Estimated by a model fitted to DFT

compound & method & remark & result \\
\hline
film of Bi$_2$MoO$_6$(100) on sodium azide (01$\bar{1}$2) & ML-estimated r²SCAN+rVV10 & - & separation work 0.49 J/m^2 \\
film of copper dialuminide (110) on tantalum disilicide (0001) & ML-estimated r²SCAN+rVV10 & - & separation work 3.31 J/m^2 \\
film of Ag$_2$BaGeS$_4$(001) on cubic strontium zirconate (100) & ML-estimated r²SCAN+rVV10 & - & separation work 0.65 J/m^2 \\
R-3c LaAlO3(11-20) on Pnma GaO2H(100) & ML-estimated r²SCAN+rVV10 & - & separation work 1.74 J/m^2 \\
film of potassium(100) on CaGa$_2$As$_2$(10$\bar{1}$4) & ML-estimated r²SCAN+rVV10 & this method failed a lab check: work of separation & separation work 0.59 J/m^2 \\
film of gallium(100) on HoMg(100) & ML-estimated r²SCAN+rVV10 & - & separation work 2.67 J/m^2 \\
AgMg(110) on Ta-ended Ta2B(001) (CuAl2 structure) & ML-estimated r²SCAN+rVV10 & this method has passed no lab check, and failed one on pairs that react & ideal work of separation (W$_{sep}$) 2.81 J/m^2 \\
film of terbium arsenide (100) on vanadium aluminum carbide (0001) & ML-estimated r²SCAN+rVV10 & - & separation work 2.75 J/m^2 \\
Rh(001) on NiSi(210) (MnP structure) & ML-estimated r²SCAN+rVV10 & this method has passed no lab check, and failed one on pairs that react & ideal work of separation (W$_{sep}$) 4.53 J/m^2 \\
film of PdCu$_3$(100) on indium(110) & ML-estimated r²SCAN+rVV10 & - & separation work 2.58 J/m^2 \\
film of yttrium orthoferrite (110) on magnesium fluoride (101) & ML-estimated r²SCAN+rVV10 & - & separation work 1.5 J/m^2 \\
film of body-centered cubic tungsten(110) on rhombohedral copper aluminum oxide (01$\bar{1}$2) & ML-estimated r²SCAN+rVV10 & this method failed a lab check: work of separation & separation work 2.14 J/m^2 \\
film of SnF$_3$(111) on magnesium silicon arsenide (100) & ML-estimated r²SCAN+rVV10 & - & separation work 1.21 J/m^2 \\
film of chrome carbide (001) on gallium arsenide (110) & ML-estimated r²SCAN+rVV10 & this method failed a lab check: work of separation & separation work 2.69 J/m^2 \\
Fd-3m YIr2(110) on Pnma YAlO3(100) & ML-estimated r²SCAN+rVV10 & this method failed a lab check: work of separation & separation work 2.09 J/m^2 \\
film of tin(100) on trinickel silicide (110) & ML-estimated r²SCAN+rVV10 & - & separation work 3.29 J/m^2 \\